Q: What does ML-r2SCAN shifted to the HSE06 gap with spin–orbit coupling give for Fr4AtH4Br3Cl4 (space group Cmm2)?
A: The efficiency of an ideal solar cell 0.5 μm thick by direct absorption is 0.2 %.

Task: estimate the ML-r2SCAN+rVV10 result for rhombohedral ordered ScSb<sub>0.5</sub>P<sub>0.5</sub> (space group #166).
Answer: daylight through a 10 nm film 31.9 %

Q: What does ML-r2SCAN+U give for Sr2SbMnO6 (space group C2/m)?
A: The distance to the next valence band of its spin is 0.822 eV.

Q: What does ML-r2SCAN give for orthorhombic Hf<sub>2</sub>NbCo<sub>2</sub> (space group #71)?
A: The volume is 16.4 Å³/atom.

Task: estimate the ML-r2SCAN result for Y3Ag2Co (space group P4/mmm).
Answer: bulk over shear modulus 2.21

Task: estimate the ML-HSE06 result for the orthorhombic BiSb<sub>3</sub>Te<sub>6</sub>(010) surface (space group #26) (from the bulk band edges).
Answer: electron affinity 4.35 eV

Q: What does ML-r2SCAN+rVV10 give for orthorhombic LaBiZnO<sub>4</sub> (space group #54)?
A: The elastic constant (C66) is 32.9 GPa.

Task: estimate the ML-r2SCAN result for orthorhombic MnPtZn (space group #44).
Answer: elastic constant (C11) 221 GPa

Q: What does ML-r2SCAN give for monoclinic MgZrGe<sub>2</sub>S<sub>7</sub> (space group #5)?
A: The vibrational free energy (600 K) is -120 meV/atom.

Task: estimate the ML-r2SCAN result for cubic MoTaPd<sub>4</sub> (space group #216).
Answer: permittivity at 633 nm (ε2) 27.4

Q: What does ML-r2SCAN give for ScZnAlSn (space group Pmmm)?
A: The elastic constant (C12) is 53 GPa.

Task: estimate the ML-r2SCAN result for hexagonal Hf<sub>3</sub>ZrNb<sub>2</sub>Al<sub>2</sub> (space group #187).
Answer: density 9.1 g/cm³

Task: estimate the ML-r2SCAN result for orthorhombic CdAlSbTe (space group #25).
Answer: cohesive energy 2.72 eV/atom

Q: What does ML-r2SCAN give for trigonal Zr<sub>2</sub>ReO<sub>6</sub> (space group #162)?
A: The magnetisation is 0.002 T.

Q: What does ML-r2SCAN give for triclinic La<sub>3</sub>TeAs<sub>3</sub>O<sub>14</sub> (space group #2) (300 K)?
A: The median lifetime (heat carriers) is 6.6 ps.

Q: What does ML-r2SCAN+U give for rhombohedral Sr<sub>15</sub>Mn<sub>4</sub>V<sub>5</sub>Fe<sub>6</sub>S<sub>45</sub> (space group #146)?
A: The log moment slope with log volume is 0.34.